an orthorhombic Li₂Mg₂Al₃Fe₉Pt₁₃(100) slab (#25) was studied in ML-r²SCAN, where its work function φ equals 4.50 eV.
amorphous Si91Cu9 oxynitride with 15% N was studied in ML-r2SCAN+rVV10 (remark: a learned potential made the glass), where its formation energy per atom equals -2.53 eV per atom.
Mg4B6O13 (I-43m) was studied in ML-r²SCAN, where its enthalpy of formation equals -2.76 eV per atom.
Within ML-r2SCAN with hybrid band edges, the Si₀.₈Ga₀.₂O₁.₆₃N₀.₁₈–4H-SiC interface (remark: a learned potential made the glass; this method failed a lab check) is found to have an electron tunneling barrier of 1.83 eV.
Within ML-RPBE, a tetragonal Fe₆RuSi(100) slab (#123) is found to have a RPBE adsorption energy of O of -0.69 eV.
tetragonal Ca₂YAg₃ (#123) was studied in ML-r²SCAN, where its shear modulus μ equals 20.4 GPa.
The (001) surface of Cs2AgTaSe4 (Fddd) was studied in ML-r²SCAN, where its ionization potential equals 4.64 eV.
Within ML-r2SCAN+rVV10, an orthorhombic Ba₃PtSn(100) slab (#62) is found to have an E_surf of 0.53 J/m².
a trigonal Cs₄GeS₂(0001) slab (#164) was studied in ML-r²SCAN, where its work function φ equals 1.73 eV.
triclinic N₃₄H₂₀CaO₈ (#2) was studied in ML-r2SCAN+rVV10, where its average electron effective mass equals 18.9 m0.
Interstitial Cd (Cdᵢ) diffusion in rhombohedral HgCd₂O₃ (#166) (ion charge: 2, path: the easiest) was studied in ML-HSE06 on a learned potential's paths, where its diffusion energy barrier equals 0.32 eV.
Ir (001)/La-ended La₂SiO₅ (010) was studied in ML-r2SCAN+rVV10 (remark: this method failed a lab check), where its work of separation equals 1.33 J/m².
Within ML-PBEsol, an orthorhombic V₂CoSi₂(031) slab (#58) is found to have an E_surf of 2.57 J/m².
Mg2Y on InAs(110) was studied in ML-r²SCAN, where its interfacial energy equals -1.39 J/m².
hexagonal ZnS (101̄0) [4H polytype] grown on SmSF (001) was studied in ML-r2SCAN+rVV10 with HSE06 band edges (remark: 4f levels left out), where its VBM of ZnS relative to SmSF equals 0.48 eV.
O vacancy in Ca3Al2Sn3O12 (Ia-3d) was studied in ML-HSE06 (remark: further charges may be stable), where its acceptor level (0/-) above Ev equals 4.85 eV.